# ML estimates for materials that may not exist

Ca2Mn(PO4)2·2H2O (P-1) was studied in ML-r²SCAN+U (remark: without LO-TO splitting), where its highest phonon wavenumber at q = 0 (without LO–TO splitting) equals 3284 cm⁻¹.
Within ML-DFT (r2SCAN), Sr₃BN₃ (#176) (remark: without LO-TO splitting) is found to have a highest phonon wavenumber at q = 0 (without LO–TO splitting) of 1097 cm⁻¹.